Rough figures, taken from calculations and perturbed at random

| formula | system | method | remark | result |
|---|---|---|---|---|
| m-HfO2 | nearest-neighbour pair of substitutional S on the O site and an extra O atom between lattice sites | approximate HSE06 | S_O–O_i(+4) has rearranged away from the named sites; S_O–O_i(+2) has rearranged away from the named sites | transition level for +4/+2 relative to the VBM 1.05 eV |
| 4H-SiC | Al_Si-V_Si complex | approximate HSE06 | Al_Si–v_Si can rearrange into a lower defect | (-2/-3) level measured from the valence band maximum 2.89 eV |
| Hf0.5Zr0.5O2 in hafnia's polar orthorhombic form, with Hf and Zr in alternate (001) planes | nearest-neighbour pair of the Ga_Hf substitutional defect and one C atom in place of a host O atom | approximate HSE06 | - | +1/-3 ionization level above the VBM 3.41 eV |